Surrogate-model predictions

Task: estimate the surrogate r2SCAN+rVV10 result for Al(111) deposited on WSi2(101) (molybdenum disilicide structure) (remark: this method has passed no lab check, and failed one on pairs that react).
Answer: interfacial cleavage energy 2.45 J/m^2

Task: estimate the surrogate r2SCAN+rVV10 result for Ag(110)/K2PdCl4(100) (remark: this method failed a lab check: work of separation).
Answer: work of separation (WoS) 0.48 J/m^2